Predictions of a model fitted to DFT.

When orthorhombic AlWO5 (Pmm2) is calculated with ML-r2SCAN, with HSE06's ε∞, the total (electronic + ionic) dielectric constant is 20.1.